Estimated by a model fitted to DFT

## hexagonal Mg(101̄0)/cubic TiW(100) [bcc (100)] interface
ML-r2SCAN+rVV10 results
work of separation per unit area: 2.34 J m⁻²

## bcc Cs(100)/tetragonal GeO₂(100) interface
ML-r2SCAN+rVV10 results
remark: this method failed a lab check: work of separation
work of separation per unit area: 1.08 J m⁻²

## RuO₂(101) (rutile structure) covered by Zn(0001)
ML-r2SCAN+rVV10 results
remark: this method has passed no lab check, and failed one on pairs that react
interface separation energy: 1.59 J m⁻²

## orthorhombic Zn₂SnO₄(100) [spinel (110)]/cubic TbNiSb(110) interface
ML-r2SCAN+rVV10 results
work of separation per unit area: 2.62 J m⁻²

## tetragonal Ti₅Si₄(001)/rock-salt ThP(100) interface
ML-r2SCAN+rVV10 results
work of separation per unit area: 1.91 J m⁻²

## α-W(100)/Td-TaIrTe₄(001) interface
ML-r2SCAN+rVV10 results
work of separation per unit area: 1.88 J m⁻²

## F-43m BeTe(100) on Pnma LaInO3(100)
ML-r2SCAN+rVV10 results
work of separation per unit area: 1.06 J m⁻²

## rutile RuO₂(100)/cubic CoSi₂(110) interface
ML-r2SCAN+rVV10 results
work of separation per unit area: 3.45 J m⁻²

## cubic ZrC(100)/tetragonal BaO₂(001) interface
ML-r2SCAN+rVV10 results
remark: this method failed a lab check: work of separation
work of separation per unit area: 1.02 J m⁻²

## cubic TiC(100)/marcasite-type CuSe₂(101) interface
ML-r2SCAN+rVV10 results
work of separation per unit area: 1.11 J m⁻²

## orthorhombic GeSe(100)/cubic Ag₂O(100) interface
ML-r2SCAN+rVV10 results
work of separation per unit area: 1.44 J m⁻²

## cubic CdS(100)/tetragonal Cu₂CdGeSe₄(001) interface
ML-r2SCAN+rVV10 results
work of separation per unit area: 1.13 J m⁻²

## hexagonal Pt₂Si₃(101̄0)/cubic LiBr(100) interface
ML-r2SCAN+rVV10 results
remark: this method failed a lab check: work of separation
work of separation per unit area: 0.36 J m⁻²

## C(111) (diamond structure) covered by Re(0001)
ML-r2SCAN+rVV10 results
remark: this method failed its lab check
interface separation energy: 2.68 J m⁻²

## hexagonal Co(0001)/tetragonal SnO₂(110) interface
ML-r2SCAN+rVV10 results
remark: this method failed a lab check: work of separation
work of separation per unit area: 1.63 J m⁻²

## cubic YZn(100)/cubic Laves phase PrPt₂(100) interface
ML-r2SCAN+rVV10 results
work of separation per unit area: 3.4 J m⁻²

## Fm-3m TbAs(100) on P4/nmm PrOCl(001)
ML-r2SCAN+rVV10 results
remark: this method failed a lab check: work of separation
work of separation per unit area: 0.74 J m⁻²

## monoclinic BiO₂(111)/rhombohedral RbDyO₂(101̄4) interface
ML-r2SCAN+rVV10 results
work of separation per unit area: 1.58 J m⁻²

## SiO₂(101) (α-cristobalite structure) covered by Al₃Sc(111)
ML-r2SCAN+rVV10 results
remark: this method failed a lab check: a work of adhesion's change between two substrates
interface separation energy: 0.29 J m⁻²

## β′-NbRu(101)/α-W(111) interface
ML-r2SCAN+rVV10 results
work of separation per unit area: 5.02 J m⁻²

## Fm-3m TaC(100) on F-43m YPtSb(110)
ML-r2SCAN+rVV10 results
remark: this method failed a lab check: work of separation
work of separation per unit area: 1.59 J m⁻²

## Re(0001) on CoSi2(111) (fluorite structure)
ML-r2SCAN+rVV10 results
remark: this method has passed no lab check, and failed one on pairs that react
interface separation energy: 4.42 J m⁻²

## B2 VTc(110)/SiC(110) (F4̄3m) interface
ML-r2SCAN+rVV10 results
remark: this method failed a lab check: work of separation
work of separation per unit area: 5.01 J m⁻²

## cubic Ca(110)/L12 VIr₃(110) interface
ML-r2SCAN+rVV10 results
work of separation per unit area: 3.58 J m⁻²